Source of all values: a machine-learned model estimating the named method's output, not calculations or measurements. Some random noise has been added.

Evaluating the work of separation (relaxed separated slabs minus the joined interface, per unit area, with the impurity on its preferred side) for Fe(110)/O-terminated delafossite-type PdCoO2(0001) with Mg at an areal density of 13.1 nm^-2 between film and substrate (remark: not checked against measurements) with ML-estimated r2SCAN gives 3.7 J m-2.
The ML-estimated r2SCAN+rVV10 value of the interfacial work of separation (both surfaces relaxed, impurity retained by the one that binds it more strongly) for Mo(110) on rock salt-type NaCl(110) with 3.0 B atoms per square nanometre between them (remark: this method failed a lab check: a work of adhesion's change between two substrates) is 0.6 J m-2.
[ML-estimated r2SCAN+rVV10] The relaxed separation work (lower of the values for leaving the impurity on the film or on the substrate) for the Cu(111)/B-terminated aluminium diboride-type NbB2(0001) stack with 10.7 atoms of P per square nanometre between the layers (remark: this method has passed no lab check, and failed one on pairs that react) is 1.72 J m-2.
Result for a Fe–Mo defect pair (Fe_i–Mo_i) in zinc-blende gallium(III) antimonide (F-43m), ML-estimated HSE06 level, binding energy (positive if they attract) (between neutral defects): 1.8 eV.
Within the ML-estimated r2SCAN+rVV10 approximation, the film-substrate work of separation (including relaxation, with the impurity remaining on the surface where it is more stable) for the Os(0001)/wurtzite-type ZnO(10-10) stack with F at a dose of 9.9e14 cm^-2 between the layers (remark: this method failed a lab check: a work of adhesion's change between two substrates) takes the value about 1.23 J m-2.
When Fe_Zr-C_i in zircon-type ZrSiO4 is treated with ML-estimated HSE06, the complex binding energy (positive = bound) for neutral defects is 4.45 eV.
With ML-estimated HSE06, the Eb for neutral defects (isolated defects minus complex) for B on Si's site next to Na on Si's site in HfSiO4 (I41/amd) is about 0.8 eV.
For the alpha-FeSi2/SiGe(100) interface with interstitial N (remark: an idealized interface), ML-estimated r2SCAN gives the interfacial segregation energy as -1.53 eV.
The ML-estimated r2SCAN prediction for the relaxed work of adhesion of the Cu(001)/aluminium diboride-type MgB2(10-11) interface with F at 2.5 atoms per nm² (remark: not checked against measurements) is 1.49 J m-2.
ML-estimated HSE06 complex binding energy for neutral pair from neutral constituents (energy cost of separating the pair) for a defect pair of a Se-on-As substitution and a B interstitial (Se(As)–B(i)) in CuAu-I ordered GaInAs2 (an ordered alloy): 0.1 eV.
If you need the binding energy (neutral defects, energy cost of separating the pair) for a Ba substitutional next to a Pd substitutional (BaGe–PdGe) in diamond-cubic Ge (Fd-3m, no. 227), ML-estimated HSE06 gives about 2.1 eV.
Going by ML-estimated r2SCAN, the work of separation for Cu(001) deposited over 5.6 atoms of H per square nanometre on ZrO2(-111) (baddeleyite type) (remark: not checked against measurements) should be 0.8 J m-2.
